{"compound": "MgNb2O6", "space_group": "P21/c", "system": "O migration by the interstitial mechanism, charge: 2, path: the easiest", "method": "ML-HSE06 on a learned potential's paths", "migration barrier Em [eV]": 1.03}
{"compound": "CaMgZn2AsN2", "space_group": "Cc, no. 9", "method": "ML-r2SCAN", "remark": "without LO-TO splitting", "highest Γ-point phonon frequency [cm^-1]": 617}
{"compound": "PdAl2O4", "space_group": "I-42d", "system": "(106) surface, from the bulk band edges", "method": "ML-r2SCAN", "IP [eV]": 6.45}
{"compound": "Cr solute in Pd at 500 K", "method": "ML-r2SCAN", "free energy of grain boundary segregation [eV]": -0.06}
{"compound": "MgV12C8Se8", "space_group": "P63/mmc", "system": "(0001) surface", "method": "ML-r2SCAN", "E_vac − EF [eV]": 4.28}
{"compound": "Pd3CoCa2 (10-14)", "space_group": "R-3m, no. 166", "method": "ML-r2SCAN", "γ_surf [J/m^2]": 1.17}
{"compound": "Sr3InN3 (0001)", "space_group": "R-3, no. 148", "system": "from the bulk band edges", "method": "ML-HSE06", "IP [eV]": 3.18}
{"compound": "CsCuMoTe4", "space_group": "I-4", "system": "(110) surface", "method": "ML-r2SCAN+rVV10", "γ_surf [J/m^2]": 0.24}